Machine-learning estimates for materials that may not exist.

With ML-PBEsol+SOC, we obtain for Zr4AsTe3 (Cmmm) a bulk resistivity at room temperature of 60 μΩ-cm.

With ML-r²SCAN, we obtain for Ac3GeS2 (P4/m, tetragonal) a bulk resistivity at room temperature of 31 μΩ-cm.

Calculations on MnNb8CoS16 (I4/mmm, tetragonal) with ML-GGA-PBEsol yield a bulk resistivity at room temperature of 162 μΩ-cm.

With ML-r²SCAN, we obtain for iron palladium (P-6m2, hexagonal) a bulk resistivity at room temperature of 4.5 μΩ-cm.

With ML-GGA-PBEsol, we obtain for Zn2FeCo4Ir10 (Pnma, orthorhombic) a bulk resistivity at room temperature of 59 μΩ-cm.

Calculations on Ba2NbVPt6 (I-42m) with ML-r²SCAN yield a bulk resistivity at room temperature of 54 μΩ-cm.

With ML-GGA-PBEsol, we obtain for Cr6RuSi (Pm-3) a bulk resistivity at room temperature of 80 μΩ-cm.

With ML-r²SCAN, we obtain for Th2NiC2 (I4/mmm, tetragonal) a bulk resistivity at room temperature of 31 μΩ-cm.

Calculations on Ta6Fe16Si7 (Fm-3m, cubic) with ML-r²SCAN yield a bulk resistivity at room temperature of 120 μΩ-cm.

With ML-r²SCAN, we obtain for TiPdZn6 (P4/mmm) a bulk resistivity at room temperature of 22 μΩ-cm.

With ML-GGA-PBEsol, we obtain for SrMg4 (I4/m, tetragonal) a bulk resistivity at room temperature of 15 μΩ-cm.

With ML-r²SCAN, we obtain for MgPtIn2 (Cmcm, orthorhombic) a bulk resistivity at room temperature of 13 μΩ-cm.

Calculations on V3MoN4 (P-6m2, hexagonal) with ML-r²SCAN yield a bulk resistivity at room temperature of 11 μΩ-cm.

With ML-PBEsol+SOC, we obtain for PdTeI (P4_2/mmc, tetragonal) a bulk resistivity at room temperature of 53 μΩ-cm.

With ML-GGA-PBEsol, we obtain for Zr2Nb3Fe6W (Pm) a bulk resistivity at room temperature of 103 μΩ-cm.

With ML-r²SCAN, we obtain for Sc15Si2SnSe12 (I4/mmm, tetragonal) a bulk resistivity at room temperature of 32 μΩ-cm.